1. YScRh2 [No. 123]: ML-DFT (r2SCAN) plasmonic quality −ε1/ε2 at 633 nm 0.48
2. Ba2AuIn3Si4 [No. 115]: ML-DFT (r2SCAN) plasmonic quality −ε1/ε2 at 633 nm 0.00
3. ordered SrNi2Si0.5Ge1.5 [No. 115]: ML-DFT (r2SCAN) plasmonic quality −ε1/ε2 at 633 nm 0.66
4. Mg4Ir3Ge [No. 123]: ML-DFT (r2SCAN) plasmonic quality −ε1/ε2 at 633 nm 0.75
5. Au4GaSn5 [Immm]: ML-DFT (r2SCAN) plasmonic quality −ε1/ε2 at 633 nm 0.89
6. Sr2NiPdAu4 [No. 38]: ML-DFT (r2SCAN) plasmonic quality −ε1/ε2 at 633 nm 0.20
7. SrZnSnAu2 [No. 10]: ML-DFT (r2SCAN) plasmonic quality −ε1/ε2 at 633 nm 0.48
8. Te3Mg4Ag [No. 123]: ML-DFT (r2SCAN) plasmonic quality −ε1/ε2 at 633 nm 0.01
9. ScY5In2 [No. 55]: ML-DFT (r2SCAN) plasmonic quality −ε1/ε2 at 633 nm 0.42
10. Mg2Ag5Sb2 [No. 123]: ML-DFT (r2SCAN) plasmonic quality −ε1/ε2 at 633 nm 0.24
11. La9CuIn2 [No. 123]: ML-DFT (r2SCAN) plasmonic quality −ε1/ε2 at 633 nm 0.58
12. Sc3Mg3In2 [Pmmm]: ML-DFT (r2SCAN) plasmonic quality −ε1/ε2 at 633 nm 0.20
13. Ba2CdGe3 [No. 69]: ML-DFT (r2SCAN) plasmonic quality −ε1/ε2 at 633 nm 0.00
14. Sc4AgAu5 [No. 123]: ML-DFT (r2SCAN) plasmonic quality −ε1/ε2 at 633 nm 0.46
15. ordered Ta0.5Nb0.5Mo [No. 225]: ML-DFT (r2SCAN) plasmonic quality −ε1/ε2 at 633 nm 0.17
16. MnMo8 [No. 139]: ML-DFT (r2SCAN) plasmonic quality −ε1/ε2 at 633 nm 0.05
17. ordered Hf3AlZn2Mo0.5W0.5 [No. 227]: ML-DFT (r2SCAN) plasmonic quality −ε1/ε2 at 633 nm 0.02
18. Sc2TiZn6 [No. 191]: ML-DFT (r2SCAN) plasmonic quality −ε1/ε2 at 633 nm 0.29
19. NiAuSn2 [No. 59]: ML-DFT (r2SCAN) plasmonic quality −ε1/ε2 at 633 nm 0.37
20. Y6HfNp2Si18 [No. 4]: ML-DFT (r2SCAN) plasmonic quality −ε1/ε2 at 633 nm 0.03
21. MnRh5Li2 [Fddd]: ML-DFT (r2SCAN) plasmonic quality −ε1/ε2 at 633 nm 0.60
22. Y4Sb8As2P3S7 [P-62m]: ML-DFT (r2SCAN) plasmonic quality −ε1/ε2 at 633 nm 0.01
23. LaNiRhAg2 [No. 129]: ML-DFT (r2SCAN) plasmonic quality −ε1/ε2 at 633 nm 0.20
24. ZrNb2CoB8 [No. 191]: ML-DFT (r2SCAN) plasmonic quality −ε1/ε2 at 633 nm 0.11